Rough figures, taken from calculations and perturbed at random.

Entry for the Li_i-Ge_Si associate in α-quartz silicon dioxide (remark: the host may rearrange around Li_i(-1)): approximate r2SCAN binding energy (positive if they attract) (Ge_Si(0) + Li_i(-1) → Ge_Si–Li_i(-1)) = about 2.67 eV.
The approximate PBE0 binding energy (positive if they attract) (v_O(+2) + v_O(+2) → v_O–v_O(+4)) for the V_O-V_O associate in polar orthorhombic hafnia (No. 29) is about 0.02 eV.
Result for the C_Si-B_Si associate in zinc blende silicon carbide, approximate HSE06 level, binding energy (positive if they attract) (Fermi level at mid-gap): about 0.1 eV.
Entry for the Mg_Ga-Al_Ga associate in beta-gallium(III) oxide: approximate HSE06 binding energy (positive if they attract) (Fermi level at the conduction band's bottom) = about 0.46 eV.
Next is the F_i-N_O associate in α-quartz silicon dioxide (remark: N_O–F_i can rearrange into a lower defect; F_i can rearrange into a lower defect), where approximate HSE06 puts the binding energy (positive if they attract) (N_O(0) + F_i(0) → N_O–F_i(0)) at 2.72 eV.
Applied to the O_i-Ga_Si associate in 4H-silicon carbide, approximate r2SCAN gives the binding energy (positive if they attract) (Ga_Si(-1) + O_i(+1) → Ga_Si–O_i(0)) as about 0.97 eV.
Within the approximate r2SCAN approximation, the binding energy (positive if they attract) (Sc_Zr(-1) + Si_Zr(-2) → Sc_Zr–Si_Zr(-3)) for the Si_Zr-Sc_Zr associate in monoclinic zirconium dioxide (remark: some electrons of Sc_Zr–Si_Zr(-3) may be the host's own; some electrons of Si_Zr(-2) may be the host's own) takes the value 0.06 eV.
If you need the binding energy (positive if they attract) (Fermi level at the valence band's top) for B on Ge's site next to interstitial H in diamond-cubic Ge (Fd-3m), approximate HSE06 gives 0.38 eV.
We consider the F_O-F_O associate in monoclinic zirconium dioxide (No. 14), for which the approximate PBE0 binding energy (positive if they attract) (F_O(+1) + F_O(+1) → F_O–F_O(+2)) is about -0.28 eV.
Our approximate r2SCAN estimate of the binding energy (positive if they attract) (Li_Al(-2) + Si_Al(+1) → Li_Al–Si_Al(-1)) for Li on Al's site next to Si on Al's site in wurtzite AlN (P63mc) is 1.41 eV.
If you need the binding energy (positive if they attract) (As_Ge(+1) + v_Ge(-4) → As_Ge–v_Ge(-3)) for the V_Ge-As_Ge associate in argutite (germania) (remark: As_Ge–v_Ge can rearrange into a lower defect; v_Ge(-4) may not be converged; v_Ge can rearrange into a lower defect), approximate HSE06 gives 1.89 eV.
Approximate r2SCAN puts the binding energy (positive if they attract) (Ga_As(-1) + Ga_As(-1) → Ga_As–Ga_As(-2)) for Ga on As's site next to Ga on As's site in zinc-blende GaAs (F-43m) at 0.45 eV.
For C on O's site next to N on O's site in HfZrO4 (Pc, an ordered alloy) (remark: a level of C_O–N_O may be missing), we find the approximate r2SCAN binding energy (positive if they attract) (C_O(+2) + N_O(-1) → C_O–N_O(+1)) to be about 2.71 eV.
With exchange and correlation described by approximate r2SCAN, the binding energy (positive if they attract) (Sr_Hf(-2) + v_O(0) → Sr_Hf–v_O(-2)) for Sr on Hf's site next to a vacancy of O in monoclinic HfO2 (P21/c) is about 0.2 eV.
What does approximate r2SCAN give for the binding energy (positive if they attract) (Nb_Zr(+1) + Sr_Zr(0) → Nb_Zr–Sr_Zr(+1)) of the Sr_Zr-Nb_Zr associate in monoclinic zirconium dioxide (No. 14) (remark: the host may rearrange around Nb_Zr–Sr_Zr(+1); the host may rearrange around Sr_Zr(0))? about 0.1 eV.
Estimated binding energy (positive if they attract) (Ca_Al(0) + Mg_Al(-1) → Ca_Al–Mg_Al(-1)) for the Mg_Al-Ca_Al associate in wurtzite aluminum nitride (No. 186) (approximate r2SCAN): about 0.61 eV.
